Estimated by a model fitted to DFT

estimated r²SCAN+rVV10 predicts that orthorhombic TiSi (210) on hexagonal WN (0001) has a work of separation of 4.82 J/m².
estimated r²SCAN+rVV10 predicts that Pm-3m Ti3AlN(110) on Pm-3m PrMg(100) has a work of separation of 2.82 J/m².
estimated r²SCAN+rVV10 predicts that P3121 GeO2(10-10) on P-3m1 MgI2(0001) has a work of separation of 0.22 J/m².
estimated r²SCAN+rVV10 gives monoclinic MoO2 (100) on tetragonal MnGa (001) a work of separation of 2.51 J/m².
estimated r²SCAN+rVV10 gives cubic TiN (100) on cubic Co (100) a work of separation of 2.58 J/m².
estimated r²SCAN+rVV10 gives tetragonal TiH2 (112) on cubic Ag (100) a work of separation of 1.69 J/m².
estimated r²SCAN+rVV10 gives tetragonal Ti5Se4 (110) on orthorhombic Cu3Al (100) a work of separation of 1.43 J/m².
estimated r²SCAN+rVV10 predicts that P4/mbm V3B2(201) on P21/c Ca3WO6(010) (remark: this method failed a lab check: work of separation) has a work of separation of 2.58 J/m².
estimated r²SCAN+rVV10 predicts that Fm-3m Cu(100) on P63/mmc BN(0001) (remark: this method failed a lab check: work of separation) has a work of separation of 0.44 J/m².
estimated r²SCAN+rVV10 gives I4mm BaSrTi2O6(110) [perovskite (100)] on I-4 Cu2ZnSnSe4(001) a work of separation of 1.12 J/m².
estimated r²SCAN+rVV10 predicts that orthorhombic YScO3 (001) on orthorhombic SrSnO3 (001) has a work of separation of 3.33 J/m².
estimated r²SCAN+rVV10 gives P-3m1 Sc2C(0001) on C2/c LiTa3O8(110) (remark: this method failed a lab check: work of separation) a work of separation of 2.32 J/m².